Al2 O2 Y1 (Cmcm) / ML-r²SCAN / ħω_p 3.50 eV
Y2IrAl4Ge2 (I4/mmm) / ML-r²SCAN / ħω_p 3.32 eV
Mo11 Si5 (Pm-3m) / ML-r²SCAN / ħω_p 4.56 eV
Mg1 Ni1 Pt1 Zn1 (F-43m) / ML-r²SCAN / ħω_p 6.44 eV